Please note that all values here are machine-learned estimates of the indicated method's results, not actual calculations or measurements. Some random noise has been added.

For the pair binding strength (energy by which the neutral pair lies below its separate neutral constituents) for the nearest-neighbour configuration of one Ta atom in place of a host Si atom and interstitial C in silicon, the surrogate HSE06 value is 3.14 eV.
This section concerns an extra N atom between lattice sites and interstitial Pd side by side in Ge, whose pair dissociation energy (energy needed to split the neutral pair into isolated neutral defects) in surrogate HSE06 is 1.3 eV.
For the Pt interstitial held at the vacancy-centred Zn3V cluster in germanium (remark: all defects neutral), the interstitial-to-cluster binding energy expected from surrogate HSE06 is 2.3 eV.
We report the surrogate HSE06 neutral complex binding energy for Nb occupying one Si site next to the S-on-Si substitution in silicon as 1.9 eV.
The surrogate HSE06 result for the stepwise interstitial binding energy of an interstitial Co atom bound to a vacancy whose nearest neighbours include two As in Si (Fd-3m) (remark: all defects neutral) is 3.2 eV.
According to surrogate HSE06, the pair binding strength (energy by which the neutral pair lies below its separate neutral constituents) for the nearest-neighbour configuration of substitutional Sc on the Ge site and Ru substituting for Ge in SiGe equals 0.7 eV.
The surrogate HSE06 interstitial trapping energy for the complex formed when interstitial Al joins the vacancy-centred ZnV cluster in silicon (remark: all defects neutral) is 4.85 eV.
We report the surrogate HSE06 stepwise interstitial binding energy for a cluster of two Se substituted next to a vacancy in Ge (Fd-3m) after capturing the Co interstitial (remark: all defects neutral) as 2.43 eV.
The surrogate HSE06 neutral-state binding energy for the first-neighbour pair formed by the Ag_i defect and the Y-on-Si substitution in SiGe is 2.39 eV.
The surrogate HSE06 value of the association energy (energy released on pairing, with all species neutral) for N occupying one Si site with C at an interstitial site as its nearest neighbour in SiGe, ordered as zinc blende (the real alloy is random) is 2.8 eV.
The value we adopt for the surrogate HSE06 total complex binding energy (summed formation energies of the neutral constituents minus that of the neutral cluster) of the vacancy-dopant cluster PSbV in Ge (Fd-3m) is 3.2 eV.
